Estimates for ideal, clean interfaces

{"compound": "interface between CoAl(110) and Pt-terminated PtCoO2(0001)", "method": "ML-predicted r²SCAN+rVV10", "remark": "this method has passed no lab check, and failed one on pairs that react", "separation work [J/m²]": 5.69}
{"compound": "V3B4(001) (Immm) deposited on LuNiSb(110) (F-43m)", "method": "ML-predicted r²SCAN+rVV10", "remark": "this method failed a lab check: work of separation", "ideal work of separation (W_sep) [J/m²]": 3.04}
{"compound": "Ag3PS4(010) (Pmn21) deposited on Ag2ZnSiS4(010) (Pc)", "method": "ML-predicted r²SCAN+rVV10", "ideal work of separation (W_sep) [J/m²]": 0.67}
{"compound": "ThNi2(0001) (P6/mmm) deposited on W(111) (Im-3m)", "method": "ML-predicted r²SCAN+rVV10", "ideal work of separation (W_sep) [J/m²]": 5}
{"compound": "Ni2Si(001) (Pnma) deposited on TaN(11-20) (P-6m2)", "method": "ML-predicted r²SCAN+rVV10", "ideal work of separation (W_sep) [J/m²]": 4.2}
{"compound": "FePd(001) (P4/mmm) deposited on ZrS2(0001) (P-3m1)", "method": "ML-predicted r²SCAN+rVV10", "remark": "this method failed a lab check: work of separation", "ideal work of separation (W_sep) [J/m²]": 2.36}
{"compound": "Fm-3m Ir(111) on Fm-3m ThP(100)", "method": "ML-predicted r²SCAN+rVV10", "ideal work of separation (W_sep) [J/m²]": 3.6}
{"compound": "Ti3Ge(101) (I-4) deposited on Ba3V2O8(0001) (R-3m)", "method": "ML-predicted r²SCAN+rVV10", "remark": "this method failed a lab check: work of separation", "ideal work of separation (W_sep) [J/m²]": 1.25}
{"compound": "LiTl(110) (Pm-3m) deposited on NiMnSb(110) (F-43m)", "method": "ML-predicted r²SCAN+rVV10", "ideal work of separation (W_sep) [J/m²]": 1.57}
{"compound": "Pd5B2(100) (C2/c) deposited on Cu3Sn(100) (Pmmn)", "method": "ML-predicted r²SCAN+rVV10", "ideal work of separation (W_sep) [J/m²]": 2.81}
{"compound": "SrMg2Sb2(0001) (P-3m1) deposited on Ta2O5(100) (C2/c)", "method": "ML-predicted r²SCAN+rVV10", "ideal work of separation (W_sep) [J/m²]": 0.75}
{"compound": "ZrW2(110) (Fd-3m) deposited on Ti3AlC2(0001) (P63/mmc)", "method": "ML-predicted r²SCAN+rVV10", "ideal work of separation (W_sep) [J/m²]": 4.3}
{"compound": "NbGa3(112) (I4/mmm) deposited on Ti(10-10) (P63/mmc)", "method": "ML-predicted r²SCAN+rVV10", "ideal work of separation (W_sep) [J/m²]": 3.97}
{"compound": "P-3m1 SiTe2(0001) on P4/mmm TaRu(110)", "method": "ML-predicted r²SCAN+rVV10", "ideal work of separation (W_sep) [J/m²]": 2.79}
{"compound": "Ru2Si(010) (Pnma) deposited on Nb3Te(110) (Pm-3n)", "method": "ML-predicted r²SCAN+rVV10", "ideal work of separation (W_sep) [J/m²]": 5.01}
{"compound": "SnO(001) (P4/nmm) deposited on Cu3VS4(100) (P-43m)", "method": "ML-predicted r²SCAN+rVV10", "ideal work of separation (W_sep) [J/m²]": 0.73}